These calculated values have been blurred a little, so none is exact.

As for vanadium migration by the vacancy mechanism in Cu (Fm-3m, fcc, on Cu's site, paired with a vacancy of Cu), the highest transition state energy for dopant hopping with approximate r2SCAN comes out at about 0.12 eV.
The predicted highest transition state energy for dopant hopping for diffusion of the Hf(Y)-V(Y) complex in YOF (R-3m, no. 166, rhombohedral, 2- charge state), using approximate r2SCAN, is about 2.89 eV.
Modelling Mg migration by the vacancy mechanism in GaN (P63mc, wurtzite, on Ga's site, paired with a vacancy of Ga, charge -4) (remark: The guest and the vacancy have formal charges of one sign, so they may repel, and be kept together only by the definition) with approximate r2SCAN, one finds that the highest transition state energy for dopant hopping is about 2.22 eV.
The value we adopt for the approximate r2SCAN highest transition state energy for dopant hopping of Sb migration by the vacancy mechanism in SiC (P63mc, 4H, on Si's site, paired with a vacancy of Si, charge +1, unpaired electrons: 2) is 5.05 eV.
Result for diffusion of the S(N)-V(N) complex in GaN (P6_3mc, no. 186, wurtzite, 2+ charge state) (remark: The guest and the vacancy have formal charges of one sign, so they may repel, and be kept together only by the definition), approximate r2SCAN level, highest transition state energy for dopant hopping: 4.21 eV.
